Estimated by a model fitted to DFT

When RuGa₂(001) on Li₂Te(111) is calculated with surrogate r2SCAN+rVV10, the work of separation is 0.9 J/m². When the interface between Ru(0001) and MoB₂(01−12) (rhombohedral MoB₂ structure) is calculated with surrogate r2SCAN+rVV10 (remark: this method has passed no lab check, and failed one on pairs that react), the work of separation is 4.31 J/m². When YSe(100) on ZnF₂(110) is calculated with surrogate r2SCAN+rVV10 (remark: this method failed a lab check: work of separation), the work of separation is 1.14 J/m². When PbTe(110) on Mg₂Si(110) is calculated with surrogate r2SCAN+rVV10, the work of separation is 1.14 J/m². We ran surrogate r2SCAN+rVV10 on AlGaAs₂(100) [zincblende (110)] on RbGeI₃(110) and found that its work of separation is 0.33 J/m². We ran surrogate r2SCAN+rVV10 on NbGa₃(112) on FeAs₂(010) (remark: this method failed a lab check: work of separation) and found that its work of separation is 1.93 J/m². When LaOBr(001) on Sr₃V₂O₈(0001) is calculated with surrogate r2SCAN+rVV10, the work of separation is 0.28 J/m². When F-43m InP(110) on Fm-3m Rb2O(111) is calculated with surrogate r2SCAN+rVV10, the work of separation is 0.34 J/m².